Ba4CaSi2N6 [Fddd], (101) surface, from the bulk band edges / ML-r2SCAN meta-GGA / valence band maximum below the vacuum level 1.86 eV
Sr6ZnGa [I4/mmm] / ML-r2SCAN meta-GGA / shear modulus G 12.3 GPa
Sb (0001)/MgGa2O4 (001) / ML-r2SCAN+rVV10 with HSE06 band edges / electron injection barrier 1.91 eV
BaUSi2O8 [Cmcm, orthorhombic] / ML-r2SCAN meta-GGA (remark: without LO-TO splitting) / maximum zone-center phonon frequency (no LO-TO splitting) 1127 cm⁻¹
PrSiB3 (021) surface [Cmmm, orthorhombic] / ML-r2SCAN meta-GGA / surface energy per unit area 1.49 J/m²
SnSe [Cmcm, orthorhombic] / ML-r2SCAN+rVV10 / electron band mass 0.176 mₑ
CrB-type TaB (010) with a CsCl-type TbZn (110) overlayer / ML-r2SCAN+rVV10 (remark: this method failed a lab check) / work of separation 3.80 J/m²
SrV4O9 [Pc, monoclinic] / ML-r2SCAN+U / formation energy per atom -2.63 eV per atom
BaSr3Pt4O12 [Pm, monoclinic] / ML-r2SCAN meta-GGA / high-frequency dielectric constant ε∞ (r2SCAN) 6.37
amorphous CoCrB alloy (atomic ratio Co:Cr:B = 57:12:31) / ML-r2SCAN meta-GGA (remark: a learned potential made the glass) / E_form 0.02 eV per atom
ZnMoN2 [P63/mmc, hexagonal], Zn/Mo site exchange, charge: 0 / ML-r2SCAN meta-GGA / site-exchange energy for two neighboring atoms 5.23 eV
Na3Sr2EuHg3Sb2As7 [Amm2, orthorhombic] / ML-r2SCAN+rVV10 / formation energy per atom -0.65 eV per atom